Learned estimates of DFT results for known or invented materials

2L-Ta₂CS₂ was studied in ML-r²SCAN+rVV10 (remark: this method failed a lab check), where its work of separation equals 0.385 J/m².
Within ML-r²SCAN+rVV10, bilayer MgOsSeO6 (remark: this method failed a lab check) is found to have a work of separation of 0.446 J/m².
2L-ZrI was studied in ML-r²SCAN+rVV10 (remark: this method failed a lab check), where its work of separation equals 0.292 J/m².
2L-Ca(OH)₂ was studied in ML-r²SCAN+rVV10 (remark: this method failed a lab check), where its work of separation equals 0.461 J/m².